Surrogate-model predictions

Compound; Theory; Work of separation [J/m²]
Ti (0001) (P63/mmc) on a Cu2GeTe3 (010) (Imm2) substrate; surrogate r2SCAN+rVV10; 2.44